Values estimated by a neural network for real and hypothetical materials (not calculations):

compound & symmetry & case & functional & ionization potential [eV] \\
\hline
Gd3Ga2O5F5 & Cm & (010) surface, from the bulk band edges & ML-HSE & 7.4 \\
Sr$_{2}$Ti$_{7}$O$_{16}$ & R$\bar{3}$, No. 148 & (11$\bar{2}$3)-oriented surface, from the bulk band edges & ML-HSE & 7.5 \\